Rough figures, taken from calculations and perturbed at random

| Compound | Space group | System | Functional | Remark | Result |
|---|---|---|---|---|---|
| monoclinic HfO$_{2}$ | - | S–Lu defect pair ($\mathrm{S_{O}}$–$\mathrm{Lu_{Hf}}$) | approximate DFT-HSE06 | a level of Lu_Hf–S_O may be missing | binding energy (isolated defects minus complex) for $\mathrm{Lu_{Hf}}$′ + $\mathrm{S_{O}}^{••}$ → ($\mathrm{Lu_{Hf}}$-$\mathrm{S_{O}}$)$^{•}$ 0.31 eV |
| wurtzite GaN | P63mc | F on N's site next to Mg on Ga's site | approximate DFT-HSE06 | - | binding energy (isolated defects minus complex) for E$_{F}$ = E$_{v}$ + E$_{g}$/2 1.5 eV |